ML-r2SCAN+U gives V<sub>2</sub>InO<sub>4</sub> (021) (#5) (from the bulk band edges) an ionization potential of 4.32 eV.
ML-r2SCAN gives KH<sub>2</sub>AsO<sub>2</sub> (010) (#15) (from the bulk band edges) an ionization potential of 5.46 eV.
ML-r2SCAN+rVV10 gives Bi<sub>3</sub>PS<sub>6</sub> (110) (#36) (from the bulk band edges) an ionization potential of 5.81 eV.
ML-r2SCAN gives the (110) surface of BeIn2O4 (Fd-3m) (from the bulk band edges) an ionization potential of 6.66 eV.
ML-HSE06 gives the (001) surface of MgZnTe2 (P-4m2) (from the bulk band edges) an ionization potential of 5.98 eV.
ML-r2SCAN+rVV10 predicts that LaTeI (001) (#59) (from the bulk band edges) has an ionization potential of 6.20 eV.
ML-HSE06 gives Ba<sub>4</sub>TbSbO<sub>8</sub> (111) (#65) (from the bulk band edges) (remark: 4f levels left out) an ionization potential of 4.43 eV.
ML-HSE06 gives the (110) face of ZnSiO<sub>3</sub> (zinc metasilicate) (#15) (from the bulk band edges) an ionization potential of 9.08 eV.
ML-HSE06 gives the (001) surface of RhSnSbO6 (Pc) (from the bulk band edges) an ionization potential of 7.42 eV.
ML-HSE06 predicts that Ba<sub>2</sub>SrO<sub>2</sub>F<sub>2</sub> (001) (#139) (from the bulk band edges) has an ionization potential of 4.05 eV.
ML-HSE06 gives the (101) surface of Ba2Na2Se3O9 (P21/c) (from the bulk band edges) an ionization potential of 6.30 eV.
ML-r2SCAN gives the (001) surface of CaSbO4 (P-1) (from the bulk band edges) an ionization potential of 7.09 eV.
ML-r2SCAN gives orthorhombic perovskite ScYO<sub>3</sub> (010) (from the bulk band edges) an ionization potential of 4.88 eV.
ML-r2SCAN+U predicts that GeSiO<sub>3</sub> (010) (#15) (from the bulk band edges) has an ionization potential of 6.29 eV.
ML-HSE06 predicts that Ca<sub>3</sub>AlAs<sub>3</sub> (0001) (#176) (from the bulk band edges) has an ionization potential of 4.31 eV.
ML-r2SCAN predicts that Li<sub>2</sub>CuSb (111) (#129) (from the bulk band edges) has an ionization potential of 3.26 eV.
ML-HSE06 gives the (010) surface of ZrCO4 (C2) (from the bulk band edges) an ionization potential of 9.21 eV.
ML-HSE06 predicts that the (11-1) surface of AgOF (P-1) (from the bulk band edges) has an ionization potential of 6.34 eV.
ML-r2SCAN+rVV10 gives In<sub>2</sub>TeS<sub>4</sub> (101) (#87) (from the bulk band edges) an ionization potential of 6.07 eV.
ML-HSE06 gives Ga<sub>4</sub>GeSb<sub>2</sub>Se (101) (#121) (from the bulk band edges) an ionization potential of 4.90 eV.
ML-r2SCAN gives Sr<sub>2</sub>Pt<sub>3</sub>O<sub>8</sub> (101) (#12) (from the bulk band edges) an ionization potential of 4.85 eV.
ML-r2SCAN gives Ruddlesden–Popper Rb<sub>2</sub>La<sub>2</sub>Ti<sub>3</sub>O<sub>10</sub> (213) (from the bulk band edges) an ionization potential of 5.08 eV.
ML-HSE06 predicts that BaSrGeSe<sub>4</sub> (100) (#40) (from the bulk band edges) has an ionization potential of 4.99 eV.
ML-r2SCAN+U gives the (110) surface of Ag2MgCoF6 (P21/c) (from the bulk band edges) an ionization potential of 6.41 eV.